Sr4Cu3Ni3F18 (Pbca); ML-r2SCAN+U; E_form: -2.9 eV/atom
Ba-Au-Bi compound Ba3AuBi3 (Imm2), neutral Vac_Bi, at the Bi-rich extreme; ML-r2SCAN meta-GGA; E_form: 1.5 eV